Estimated by a model fitted to DFT

- 4H-SiC, one B atom in place of a host Si atom paired with one F atom in place of a host C atom at nearest-neighbour distance: ML-estimated HSE06 association energy for B_Si(-1) + F_C(+1) → B_Si–F_C(0) 1.64 eV
- wurtzite GaN, complex of aluminum in place of one gallium atom and antimony replacing a gallium atom: estimated HSE06 binding energy for all-neutral constituents -0.02 eV
- wurtzite AlN (P63mc), Li on Al's site next to interstitial Fe: estimated HSE06 pair binding energy (Li_Al(-1) + Fe_i(+1) → Li_Al–Fe_i(0)) 2.81 eV